Rough figures, taken from calculations and perturbed at random.

If approximate r²SCAN+rVV10 with HSE06 band edges is used for the PbS (110) (Fm-3m)/CaPtO3 (110) (Cmcm) interface, the resulting ΔEv (PbS relative to CaPtO3) is about 0.98 eV.
Modelling a hafnium substitutional on zirconium complexed with an yttrium substitutional on zirconium in monoclinic ZrO2 (P2_1/c, monoclinic) with approximate PBE0, one finds that the (0/+) level relative to the valence band maximum is about 0.8 eV.
The approximate HSE06 prediction for the barrier to migration in the [0 0 1] direction of Zn migration by the interstitial mechanism in SiO2 (P3221, α-quartz, charge 0) is about 0.3 eV.
Evaluating the W_sep for the Nb (110)–Mo2C (111) interface (remark: this method failed its lab check) with approximate r²SCAN+rVV10 gives about 4.91 J/m^2.
Approximate r²SCAN+rVV10 W_sep for a Ti5Si4 (001) (P4_12_12)/SiO2 (001) (I-42d) stack (remark: this method failed a lab check: work of separation): 2.27 J/m^2.
We report the approximate r²SCAN (VASP, relaxed, k points: 3) ΔE_seg (bulk reference) for As substituting for Si in plane 5 (site 1, 4 Si neighbors) at the a-Ti0.50Si0.50/Si interface, wide sample 1 as about -0.4 eV.
